Q: What does ML-r2SCAN give for BaAg2Ge2 (space group #139) (remark: without LO-TO splitting)?
A: The highest zone-center phonon is 194 cm-1.

Task: estimate the ML-r²SCAN+rVV10 result for NaTlCl3 (space group #146).
Answer: predicted band gap 2.15 eV